Estimated by a model fitted to DFT

| Compound | Space group | Case | Theory | Migration barrier [eV] |
|---|---|---|---|---|
| ZrO2 | P21/c | Mn migration by the interstitial mechanism, monoclinic, charge +1 | surrogate DFT (r2SCAN) | 2.86 |
| diamond-cubic Si | - | diffusion of interstitial gallium, 3+ charge state | estimated DFT (r2SCAN) | 0.92 |